Estimated by a model fitted to DFT

{"compound": "bulk 2H-WSe2", "system": "interstitial H next to interstitial Mn", "method": "estimated HSE06", "fixed-charge binding energy (q = 0) [eV]": 0.91}
{"compound": "bixbyite In2O3", "space_group": "Ia-3", "system": "nearest-neighbor pair of a niobium atom occupying an indium site and magnesium at an indium site", "method": "estimated HSE06", "pair binding energy (Mg_In(0) + Nb_In(+2) → Mg_In–Nb_In(+2)) [eV]": 0.28}
{"compound": "rutile TiO2", "system": "Cl on O's site next to a vacancy of Ti", "method": "ML-predicted HSE06", "complex binding energy with E_F at the host's own trapped hole's level [eV]": 0.66}
{"compound": "InGaZnO4", "space_group": "P2/m", "system": "substitutional Br on the O sublattice next to a Sn atom occupying a Ga site, an ordered alloy", "method": "ML-estimated HSE06", "E_B (neutral) [eV]": -0.65}
{"compound": "CuAu-I ordered InGaAs2", "system": "one Na atom in place of a host In atom with the Na-on-In substitution as its nearest neighbour, an ordered alloy", "method": "ML-HSE06", "fixed-charge binding energy (q = 0) [eV]": 0.54}
{"compound": "α-quartz GeO₂", "system": "interstitial vanadium atom adjacent to Y on the Ge site", "method": "ML-estimated HSE06", "pairing energy (Y_Ge′ + vanadiumᵢ•• → (Y_Ge-vanadiumᵢ)•, isolated defects minus complex) [eV]": 2.15}
{"compound": "cubic Sc2O3", "system": "aluminum on the scandium site paired with a Cu_Sc substitution", "method": "ML-HSE06", "fixed-charge binding energy (q = +2) [eV]": 0.49}
{"compound": "wurtzite AlN", "system": "strontium at an aluminum site paired with zirconium substituting for aluminum", "method": "ML-predicted HSE06", "binding energy with the Fermi level at the valence band's top [eV]": -0.21}
{"compound": "monoclinic HfO2", "space_group": "P21/c", "system": "one Ba atom in place of a host Hf atom and an extra Be atom between lattice sites on neighbouring sites", "method": "ML-predicted HSE06", "association energy for Ba_Hf(-2) + Be_i(+2) → Ba_Hf–Be_i(0) [eV]": 1.41}
{"compound": "monoclinic zirconium oxide", "space_group": "#14", "system": "Ge on the Zr site neighboring interstitial vanadium", "method": "ML-predicted HSE06", "Eb (Ge_Zr²⁻ + vanadium_i⁺ ⇌ (Ge_Zr-vanadium_i)⁻, energy cost of separating the pair) [eV]": 1.32}
{"compound": "4H-silicon carbide", "system": "iron in an interstitial position neighboring carbon-site vanadium", "method": "ML-hybrid DFT (HSE06)", "association energy for (vanadium_C–Fe_i)^2+ from vanadium_C^+ + Fe_i^+ (positive = bound) [eV]": 0.17}
{"compound": "β-Si3N4", "system": "Ta atom occupying a Si site beside substitutional Ag on the Si sublattice", "method": "estimated HSE06", "complex binding energy, Ag_Si(0) + Ta_Si(+1) → Ag_Si–Ta_Si(+1) [eV]": 0.51}
{"compound": "alpha-Al2O3", "system": "extra H atom between lattice sites and one Cl atom in an interstitial position side by side", "method": "surrogate HSE06", "pair binding energy for a Fermi level at the conduction band's bottom [eV]": 0.16}
{"compound": "diamond-cubic Ge", "space_group": "Fd-3m", "system": "iodine replacing a germanium atom next to a vacancy on the germanium site", "method": "ML-HSE06", "binding energy (positive if they attract) (between neutral defects) [eV]": 3.85}
{"compound": "Si2N2O", "space_group": "Cmc21", "system": "Zr in place of one Si atom beside Ge in place of one Si atom", "method": "surrogate HSE06", "charge-conserving binding energy for Ge_Si(-2) + Zr_Si(0) → Ge_Si–Zr_Si(-2) [eV]": 0.71}
{"compound": "diamond", "system": "Bi on C's site next to Br on C's site", "method": "surrogate HSE06", "equilibrium binding energy at mid-gap [eV]": 1.4}
{"compound": "wurtzite GaN", "system": "F on the N sublattice paired with a single Ag atom replacing Ga at nearest-neighbour distance", "method": "surrogate HSE06", "binding energy evaluated at the conduction band's bottom [eV]": 1.83}
{"compound": "β-Ga2O3", "system": "Ga_O-Ga_i pair", "method": "ML-estimated HSE06", "fixed-charge binding energy for Ga_O(-1) + Ga_i(+1) → Ga_O–Ga_i(0) [eV]": 1.95}
{"compound": "hexagonal La2O3", "system": "substitutional Ta on the La site with an extra Be atom between lattice sites as its nearest neighbour", "method": "ML-predicted HSE06", "complex binding energy for total charge +1 [eV]": 0.64}
{"compound": "alpha-SnO", "space_group": "P4/nmm", "system": "S on O's site next to interstitial vanadium (V, which isn't a vacancy)", "method": "ML-hybrid DFT (HSE06)", "Eb (isolated defects minus complex) for (S(O)-vanadiumᵢ)[3+] formed from S(O)[0] + vanadiumᵢ[3+] [eV]": 0.13}
{"compound": "diamond cubic Si", "space_group": "Fd-3m", "system": "Cu_i-Mn_i pair", "method": "ML-estimated HSE06", "binding energy (Fermi level at the valence band's top) [eV]": -0.31}
{"compound": "zinc-blende ZnSe", "space_group": "F-43m", "system": "S at a site normally held by Se adjacent to Cu occupying one Zn site", "method": "surrogate HSE06", "binding energy, neutral complex from neutral partners [eV]": 0.2}
{"compound": "zinc-blende SiGe", "system": "Be replacing a Si atom paired with Hf at a Ge site, an ordered alloy", "method": "estimated HSE06", "neutral complex dissociation energy [eV]": 0.49}
{"compound": "zinc-blende ZnTe", "system": "nearest-neighbor pair of the Zn vacancy and Si in place of one Zn atom", "method": "ML-predicted HSE06", "complex binding energy, Si_Zn(+2) + v_Zn(-2) → Si_Zn–v_Zn(0) [eV]": 1.36}